{"formula": "LaIn(BO3)2", "sg": "R-3", "case": "at 300 K", "xc": "ML-DFT-r2SCAN", "κ_L (isotopically pure) [W m⁻¹ K⁻¹]": 4}